- monoclinic RbK2YF6 in P21/c, No. 14, missing Rb atom (v_{Rb}): ML-DD-RSH-CAM (remark: further charges may be stable) transition level above valence band (0/-1) 4.14 eV
- AgMg2InSe4 in I-42m: ML-r2SCAN+rVV10 and PBEsol+U electronic permittivity 6.04
- Sc$_3$PtBr$_4$(01-12) slab in P-3m1, No. 164: ML-r2SCAN+rVV10 work function 4.03 eV
- Li4O(O2) in C2/m: ML-r2SCAN+U (remark: without LO-TO splitting) highest zone-center phonon frequency 830 cm-1
- Ba$_3$SrO$_4$ in Cmmm, No. 65, holmium on the barium site (Ho$_\text{Ba}$): ML-DD-RSH-CAM (remark: further charges may be stable; 4f levels left out) transition level above valence band (+1/0) 4.67 eV
- Zn3HgSe2S2 in I-42m: ML-HSE06 with spin-orbit coupling predicted band gap 1.83 eV
- Sc$_2$NTe in R-3m, No. 166: ML-DFT-r2SCAN formation energy -1.53 eV/atom
- AgAu3 in Pmmn, (001) surface: ML-DFT-PBEsol surface energy 1.01 J/m2